- NaLiCuAsS4 in I-4, #82, 300 K: ML-DFT-r2SCAN isotopically pure lattice thermal conductivity 1.2 W/(m K)
- C10H8N2S2 in P21, #4, temperature: 300: ML-r2SCAN+rVV10 mean lattice thermal conductivity with one isotope of each element at 300 K by the Boltzmann equation in r2SCAN 1.5 W/(m K)